Properties predicted by machine learning for possibly hypothetical materials (not simulated directly):

crystal & space group & system & method & result \\
\hline
interface of Ge$_{0.125}$Si$_{0.875}$ with Si$_{0.0625}$Ge$_{0.84375}$Sn$_{0.09375}$ on a (001) Si$_{0.71875}$Ge$_{0.28125}$ substrate & - & - & ML-HSE06 with spin–orbit coupling & predicted E$_g$(second layer) 0.367 eV \\
SrZn$_3$TiN$_4$ & Cm, #8 & at T = 300 K & ML-r2SCAN & thermal diffusivity due to phonons 2.18 mm²/s \\